Learned estimates of DFT results for materials that may not exist (not calculations):

Calculations on the (210) surface of Mo$_{2}$SiO$_{7}$ (P4/mbm, no. 127) with ML-r²SCAN yield a surface energy of 0.81 J/m2. Calculations on the (110) surface of Cd3HgSe4 (I-42m) with ML-r2SCAN+rVV10 yield a surface energy of 0.43 J/m2. With ML-r2SCAN+rVV10, we obtain for the (101) surface of HfNbGaW3O12 (P4/mmm) a surface energy of 1.48 J/m2. With ML-r²SCAN, we obtain for a (2 1 1)-oriented tetragonal Ti₃GaTc₄ surface (I4/mmm, #139) a surface energy of 2.69 J/m2. With ML-r²SCAN, we obtain for the (001) surface of Ga$_{2}$AlSb$_{3}$ (I-4m2, no. 119) a surface energy of 0.70 J/m2. Calculations on the (0001) surface of TaV4Ga3Ni3Sn2 (P-3m1) with ML-r²SCAN yield a surface energy of 1.17 J/m2. With ML-r²SCAN, we obtain for the (110) surface of HfTaC (P4/mmm) a surface energy of 2.19 J/m2. Calculations on a (0 0 1)-oriented tetragonal BaThBi₂ surface (P4/mmm, #123) with ML-r²SCAN yield a surface energy of 0.45 J/m2. With ML-r²SCAN, we obtain for the (101) surface of Hg$_{2}$O (Cm, no. 8) a surface energy of 0.24 J/m2. With ML-r²SCAN, we obtain for the (101) surface of Mg2ZnSiSe2S2 (Pc) a surface energy of 0.47 J/m2. With ML-r2SCAN+rVV10, we obtain for the (30-1) surface of PtOF2 (C2/m) a surface energy of 0.57 J/m2. Calculations on the (110) surface of ScBiS6 (P-4m2) with ML-r2SCAN+rVV10 yield a surface energy of 0.37 J/m2. Calculations on the (10-10) surface of SrPd$_{5}$ (P6/mmm, no. 191) with ML-r²SCAN yield a surface energy of 1.41 J/m2. With ML-r²SCAN, we obtain for the (001) surface of SrPd$_{4}$P$_{2}$ (P4$_{2}$/mnm, no. 136) a surface energy of 1.10 J/m2. Calculations on the (010) surface of NaSr$_{3}$GeS$_{3}$ (Pban, no. 50) with ML-r²SCAN yield a surface energy of 0.41 J/m2. With ML-r²SCAN, we obtain for the (010) surface of Ta$_{4}$CrFe$_{2}$Mo$_{2}$ (Pma2, no. 28) a surface energy of 2.79 J/m2.